Estimates for ideal, clean interfaces

When R-3m CaCN2 (01-12) with a P4_2/mnm Ti2N (210) overlayer is calculated with surrogate r2SCAN+rVV10 (remark: this method failed a lab check: work of separation), the work of separation is 1.2 J/m².

We ran surrogate r2SCAN+rVV10 on P6_3/mmc NiSb (10-11) with a Fm-3m CoSi2 (110) overlayer and found that its work of separation is 2.79 J/m².